Approximate values: calculated results with some random noise added.

Within the approximate r2SCAN approximation, the E(d = 4.75 Å) − E(nearest pair) for q = 0 (lowest found) for the F-Y pair (F_{O}–Y_{Hf}) in ferroelectric orthorhombic hafnium dioxide takes the value about 0.3 eV.
In approximate r2SCAN, the E(d = 4.5 Å) − E(nearest pair) for q = -1 (lowest found) associated with the vacancy-vacancy pair (v_{O}–v_{Y}) in C-type yttrium(III) oxide is about 1.4 eV.
The approximate r2SCAN functional places the E(d = 3.61 Å) − E(nearest pair) for q = -2 (lowest found) for a vacancy of O next to a vacancy of Zr in monoclinic ZrO2 (P21/c) at 1.69 eV.
The approximate r2SCAN number for the E(d = 4.24 Å) − E(nearest pair) for q = -4 (lowest found) of C on O's site next to Mg on Hf's site in monoclinic HfO2 (P21/c) is about -0.8 eV.
Here the E(d = 3.9 Å) − E(nearest pair) for q = +1 (lowest found) for the Mg-vacancy pair (Mg_{Sc}–v_{O}) in cubic scandium(III) oxide is given by approximate r2SCAN as 0.50 eV.
Next is the F-Sc pair (F_{O}–Sc_{Hf}) in hafnium dioxide (Pca21), where approximate r2SCAN puts the E(d = 4.46 Å) − E(nearest pair) for q = 0 (lowest found) at 0.47 eV.
Approximate r2SCAN | the Ga-In pair (Ga_{Zn}–In_{Zn}) in wurtzite zinc monoxide (P63mc) | E(d = 4.56 Å) − E(nearest pair) for q = +2 (lowest found) | about -0.23 eV
For reference, the approximate r2SCAN E(d = 4.54 Å) − E(nearest pair) for q = -2 (lowest found) for the Lu-Lu pair (Lu_{Hf}–Lu_{Hf}) in monoclinic hafnium dioxide is -0.41 eV.
In the approximate r2SCAN description of the N-vacancy pair (N_{C}–v_{C}) in 4H-carborundum (P63mc), the E(d = 4.35 Å) − E(nearest pair) for q = +1 (lowest found) is 0.2 eV.
The E(d = 3.23 Å) − E(nearest pair) for q = +3 (lowest found) obtained with approximate r2SCAN for In on Zn's site next to a vacancy of O in wurtzite ZnO (P63mc) is about -0.4 eV.
Within approximate r2SCAN, the E(d = 4.16 Å) − E(nearest pair) for q = -2 (lowest found) for the Mg-N pair (Mg_{Al}–N_{O}) in α-aluminium oxide (remark: Mg_Al–N_O(-2) is lower with its parts further apart) comes to about -0.41 eV.
System: N on O's site next to Zn on Al's site in alpha-Al2O3 (R-3c); functional: approximate r2SCAN; E(d = 4.16 Å) − E(nearest pair) for q = -2 (lowest found): 0.16 eV.
The entry for the F-N pair (F_{O}–N_{O}) in θ-aluminium oxide (C2/m) records the approximate r2SCAN E(d = 4.24 Å) − E(nearest pair) for q = 0 (lowest found) as 0.39 eV.
We report the approximate r2SCAN E(d = 4.7 Å) − E(nearest pair) for q = -2 (lowest found) for the Ga-In pair (Ga_{As}–In_{Ga}) in cubic gallium monoarsenide as about -0.40 eV.
This section concerns the Re-Se pair (Re_{Mo}–Se_{S}) in 2H-molybdenum(IV) sulfide, whose E(d = 4.61 Å) − E(nearest pair) for q = +1 (lowest found) in approximate r2SCAN is -0.01 eV.
